Properties predicted by machine learning for known or invented materials (not simulated directly)

ZnF2 (Pbcn), at 300 K
functional: ML-r²SCAN+U
isotopically pure κ_ph: 5 W m-1 K-1

LiIO3 (R3c, #161), temperature: 300
functional: ML-r²SCAN
r2SCAN-BTE orientationally averaged lattice thermal conductivity at 300 K in the isotopically pure limit: 2.3 W m-1 K-1

CuLa2CsS4 (C2, #5)
functional: ML-r²SCAN
r2SCAN-BTE orientationally averaged lattice thermal conductivity at 300 K in the isotopically pure limit: 1.4 W m-1 K-1

Ca2BiRuO6 (P21/c), at 300 K
functional: ML-r²SCAN
isotopically pure κ_ph: 2.0 W m-1 K-1

Y7GaN8 (Cm, #8), absolute temperature 300 K
functional: ML-r²SCAN
isotopically pure κ_ph: 7 W m-1 K-1

Th2CeCa3P6 (C2/m, #12), temperature: 300
functional: ML-r²SCAN+rVV10
r2SCAN-BTE orientationally averaged lattice thermal conductivity at 300 K in the isotopically pure limit: 8 W m-1 K-1

Ni(NO3)2·2H2O (P21/c), at 300 K
functional: ML-r²SCAN+U
isotopically pure κ_ph: 2.2 W m-1 K-1

Nd2RbKP8O24 (Ima2, #46), absolute temperature 300 K
functional: ML-r²SCAN
isotopically pure κ_ph: 1.0 W m-1 K-1

Ni5Lu3La2Rb5O15 (Cmcm, #63), absolute temperature 300 K
functional: ML-r²SCAN+U
isotopically pure κ_ph: 2.7 W m-1 K-1

Ga3K3As4 (R3, #146)
functional: ML-r²SCAN+rVV10
r2SCAN-BTE orientationally averaged lattice thermal conductivity at 300 K in the isotopically pure limit: 1.3 W m-1 K-1

Cr4RbNiS8 (F-43m, #216), absolute temperature 300 K
functional: ML-r²SCAN
isotopically pure κ_ph: 6 W m-1 K-1

ZnLi2S2 (P3m1, #156), absolute temperature 300 K
functional: ML-r²SCAN+rVV10
isotopically pure κ_ph: 5 W m-1 K-1